According to ML-HSE06 + spin-orbit coupling, In0.125Al0.5Ga0.375Sb/In0.8125Al0.1875As0.9375Sb0.0625 on GaSb(110) (remark: this method failed a lab check) has a hole barrier from the first layer into the second of 0.5 eV.
At the ML-HSE06 level, monoclinic Ba₂YbCoO₅ [P2₁/c] shows an electronic permittivity of 4.0.